# Properties predicted by machine learning for materials that may not exist (not calculations)

Formula & Symmetry & Functional & Solar absorptance α$_s$ (opaque) [%] \\
\hline
CaTiMn & Imma, orthorhombic & ML-r2SCAN meta-GGA & 42 \\
CuMgCrTe3 & P63mc & ML-r2SCAN+rVV10 & 66 \\
AgAu2GeSe4 & I-42m & ML-r2SCAN+rVV10 & 69 \\
LaMo$_6$Te$_8$ & R-3, rhombohedral & ML-r2SCAN+rVV10 & 59 \\
Pr$_4$SSb$_2$As & Pmm2, orthorhombic & ML-r2SCAN+rVV10 & 64 \\
In$_3$Pd$_4$ & Cmcm, orthorhombic & ML-r2SCAN meta-GGA & 33 \\
Nb$_6$CoRu & Pm-3, cubic & ML-r2SCAN meta-GGA & 32 \\
Sn$_2$PSe$_2$ & P6$_3$/mmc, hexagonal & ML-r2SCAN+rVV10 & 57 \\
Ba$_2$Fe$_6$P$_5$ & I4/mmm, tetragonal & ML-r2SCAN meta-GGA & 54 \\
Sr$_3$Pd$_3$Au & Cmcm, orthorhombic & ML-r2SCAN meta-GGA & 48 \\
SiOs$_2$Pd$_5$Pt$_2$ & P-3m1, trigonal & ML-r2SCAN+rVV10 & 28 \\
BaY$_2$Mg$_9$ & R-3m, rhombohedral & ML-r2SCAN meta-GGA & 33 \\
Ca$_3$Al$_{11}$ & Immm, orthorhombic & ML-r2SCAN meta-GGA & 32 \\
ScPt2Au & Cmcm & ML-r2SCAN meta-GGA & 43 \\
Zr$_3$Cu$_3$Al$_2$ & P6$_3$/mcm, hexagonal & ML-r2SCAN meta-GGA & 42 \\
Zr$_2$Al$_9$ & P-3m1, trigonal & ML-r2SCAN meta-GGA & 34 \\